| formula | symmetry | method | maximum polar LO phonon wavenumber [cm-1] |
|---|---|---|---|
| Sc2Zn2GeF14 | P-3 | ML-r²SCAN | 686 |
| Ni3Bi2O6 | P-1 | ML-r²SCAN | 643 |
| RbYMnSi2S8O2 | Pmn21 | ML-r2SCAN and PBEsol+U | 890 |
| Cu6ZrWS8 | F-43m | ML-r²SCAN | 436 |